Estimated by a model fitted to DFT

With surrogate DFT-HSE06, we obtain for the S_C-Liᵢ complex in diamond (carbon) (remark: shallow levels aren't counted) a (0/-) CTL above the VBM of 4.69 eV. Calculations on the Ti_Ga-Cuᵢ complex in beta-gallium oxide [C2/m] with ML-predicted DFT-HSE06 (remark: shallow levels aren't counted) yield a (2+/+) CTL above the VBM of 3.1 eV. With surrogate DFT-HSE06, we obtain for the In_Zn-Re_Zn complex in zinc selenide (remark: shallow levels aren't counted) a (+/0) CTL above the VBM of 2.01 eV. With estimated DFT-HSE06, we obtain for the S_O-Zn_Ge complex in tetragonal germanium dioxide (remark: shallow levels aren't counted) a (4+/2+) CTL above the VBM of 0.95 eV. Calculations on B on Mo's site next to N on S's site in 2H-MoS2 [P63/mmc] with ML-estimated DFT-HSE06 (remark: shallow levels aren't counted) yield a (0/-) CTL above the VBM of 0.37 eV. Calculations on a vacancy of Si next to interstitial Na in α-quartz SiO2 [P3221] with ML-DFT-HSE06 (remark: shallow levels aren't counted) yield a (0/-) CTL above the VBM of 2.73 eV. With surrogate DFT-HSE06, we obtain for the Se_O-Ti_Hf complex in monoclinic hafnium oxide [P2₁/c] (remark: shallow levels aren't counted) a (-/2-) CTL above the VBM of 5.22 eV. Calculations on a substitutional vanadium impurity at the Ge site next to the Mn interstitial in zinc-blende SiGe [F4̄3m] (chemically ordered alloy) with estimated DFT-HSE06 (remark: shallow levels aren't counted) yield a (+/0) CTL above the VBM of 0.4 eV.